Within ML-r²SCAN, glassy Mo–B–N (15 at.% Mo, 26 at.% B and 59 at.% N) (remark: a learned potential made the glass) is found to have a formation energy E_f of -0.7 eV/atom.
Sc11O15N (P1) was studied in ML-r²SCAN, where its lattice contribution to the thermal conductivity at room temperature (directional average, single isotope per element, r2SCAN + BTE) equals 9 W/m-K.
The (101̄) facet of KSbAs₂O₆ (P2₁) was studied in ML-r²SCAN, where its VBM depth below vacuum equals 5.7 eV.
A phosphorus monovacancy in Ca₅Ga₂P₆ (Pbam) was studied in ML-r²SCAN+rVV10 with HSE06 band edges (remark: further charges may be stable), where its (+/0) CTL above the VBM equals 0.5 eV.
Within ML-r²SCAN, the (101) facet of Ca₂HfZrO₆ (P4₂/n) is found to have a specific surface energy of 1.4 J m-2.
Sb(0001) on Si2N2O(110) (sinoite structure) was studied in ML-r²SCAN+rVV10 with HSE06 band edges, where its Schottky barrier height for electrons equals 4.3 eV.
glassy Ge–Sb–Se (21 at.% Ge, 34 at.% Sb and 45 at.% Se) was studied in ML-r²SCAN with HSE06's shift (remark: a learned potential made the glass; this method failed a lab check), where its estimated E_Tauc equals 0.7 eV.
The (101) facet of Cu (copper) (P4̄2₁m) was studied in ML-r²SCAN, where its workfunction equals 4.7 eV.
Within ML-HSE, antisite indium on the gallium sublattice in Hf₂In₂Ga₂Cu₂S₉ (I4₁/amd) (remark: further charges may be stable) is found to have a (+/0) CTL above the VBM of 0.2 eV.
melt-quenched amorphous Fe–Co–B–P (72 at.% Fe, 12 at.% Co, 12 at.% B and 4 at.% P) was studied in ML-r²SCAN (remark: a learned potential made the glass), where its volumetric mass density equals 7.5 g/cm^3.
the interface between ScB₁₂ and Si(100) was studied in ML-r²SCAN with HSE06 band edges (remark: this method failed a lab check), where its Schottky barrier height for electrons equals 0.3 eV.
monolayer GaS on TaC(100) was studied in ML-r²SCAN+rVV10, where its unrelaxed work of separation W_sep equals 0.7 J m-2.
Within ML-r²SCAN, the (510) facet of Ti₇Sn₃ (C2/m) is found to have a r²SCAN ΔE_ads(H) of -1.4 eV.
Lu₂MgS₄ thiospinel was studied in ML-r²SCAN and r²SCAN+rVV10, where its static ε_r equals 12.
Within an ML model of a dielectric-dependent hybrid with spin–orbit coupling, a La₀.₅Bi₀.₅Ga₀.₇₅In₀.₂₅O₃/LaGaO₃ heterostructure grown on LaGaO₃(001) (remark: this method failed a lab check) is found to have a conduction band offset E_c(LaGaO₃) − E_c(La₀.₅Bi₀.₅Ga₀.₇₅In₀.₂₅O₃) of 1.0 eV.
An oxygen monovacancy in CaZrTa₂O₈ (P2) (in the growth environment that most promotes this defect) was studied in ML-r²SCAN with HSE06 band edges (remark: further charges may be stable), where its defect formation energy at mid-gap equals -0.4 eV.